# Surrogate-model predictions for known or invented materials

Calculations on Sc4In5Ag2 (space group P2/m, No. 10) with ML-r²SCAN yield a reflectance (633 nm) of 54 %.

Calculations on Sc4Zn2ZrAs (space group P2/m) with ML-r2SCAN+rVV10 yield a reflectance (633 nm) of 49 %.

With ML-r²SCAN, we obtain for CaLa8Pr7Si8 (space group P-62m, No. 189) a reflectance (633 nm) of 52 %.

With ML-r²SCAN, we obtain for Ca21Sc29Al2Zn14 (space group R-3) a reflectance (633 nm) of 58 %.

Calculations on InGa2Si2Ni2Ir (space group R-3m, No. 166) with ML-r²SCAN yield a reflectance (633 nm) of 51 %.

With ML-r²SCAN, we obtain for Y8Ni16SnGe7AsP7 (space group Pm) a reflectance (633 nm) of 48 %.

With ML-r²SCAN, we obtain for Y5Ru2Zn (space group I4/mcm, No. 140) a reflectance (633 nm) of 59 %.

Calculations on FrYbAmAgS4 (space group P3m1) with ML-r2SCAN+rVV10 yield a reflectance (633 nm) of 16 %.

With ML-r²SCAN, we obtain for Ca5Au2Zn (space group I4/mcm, No. 140) a reflectance (633 nm) of 72 %.

Calculations on Y5Al2Ni5Pt2Au2 (space group P4mm, No. 99) with ML-r²SCAN yield a reflectance (633 nm) of 58 %.

With ML-r²SCAN, we obtain for Hf4ZnSi (space group P4/mcc, No. 124) a reflectance (633 nm) of 50 %.

With ML-r²SCAN, we obtain for Zr6Co2CuRu2Pt (space group Cmmm, No. 65) a reflectance (633 nm) of 51 %.